We used a machine-learned model to estimate what the named method would give for every value below; these are not calculations or measurements. Some random noise has been added.

Property: binding energy (cost of moving the two defects far apart, all species neutral); system: Zr substituting for Si and the Zr_Si substitutional defect side by side in silicon; ML-predicted HSE06 value: 2.0 eV.
Modelling the first-neighbour pair formed by a single Mn interstitial and Te on the Si sublattice in Si with ML-predicted HSE06, one finds that the association energy (energy released on pairing, with all species neutral) is 0.8 eV.
With ML-predicted HSE06, the complex binding energy (sum of the two neutral formation energies minus that of the neutral pair) for an extra Pd atom between lattice sites next to a single W atom replacing Si in SiGe is about 2.6 eV.
Next is an interstitial Fe atom immediately neighbouring a substitutional Nb atom in Ge (Fd-3m), where ML-predicted HSE06 puts the binding energy (cost of moving the two defects far apart, all species neutral) at 1.4 eV.
The table lists the ML-predicted HSE06 binding energy (neutral pair relative to its separate neutral parts, positive if bound) for a single Ru atom replacing Ge directly beside F at an interstitial site in SiGe, ordered as zinc blende (the real alloy is random) as about 0.9 eV.
According to ML-predicted HSE06, the pair binding energy (neutral charge states, negative if unbound) for Ge (Fd-3m) containing one Ba atom in place of a host Ge atom and C substituting for Ge as nearest neighbours equals 1.07 eV.
Checked the ML-predicted HSE06 pair binding strength (energy by which the neutral pair lies below its separate neutral constituents) for the 1NN complex of the Co interstitial with Sb on a host lattice site in germanium and got 0.5 eV.
Within the ML-predicted HSE06 approximation, the cumulative binding energy for the vacancy-dopant cluster Mg2AlV in germanium (remark: all defects neutral) takes the value about 2.82 eV.
Using ML-predicted HSE06, we find that the total binding energy (fully separated minus clustered, neutral charge states throughout) for the dopant-decorated vacancy P2Zn2V in Si (Fd-3m) is 7.46 eV.
Turning to the first-neighbour pair formed by the H-on-Ge substitution and Mo substituting for Ge in germanium, the ML-predicted HSE06 pair binding energy (neutral charge states, negative if unbound) amounts to 2.1 eV.
For a system consisting of the nearest-neighbour pair of a single O interstitial and the Te-on-Si substitution in silicon (remark: all defects neutral), the ML-predicted HSE06 pairwise binding energy is 0.69 eV.
According to ML-predicted HSE06, the interstitial-to-cluster binding energy for the Pd interstitial bound to the In2V cluster in Si (Fd-3m) (remark: all defects neutral) equals 2.49 eV.
